Surrogate-model predictions

Calculations on a BaTiF6(10-10)/MgTe2(100) junction with ML-estimated r2SCAN+rVV10 yield a W_sep of 0.42 J m-2. Calculations on a Ti5Al2C3(0001)/PtSb(10-10) junction with ML-estimated r2SCAN+rVV10 yield a W_sep of 3.21 J m-2.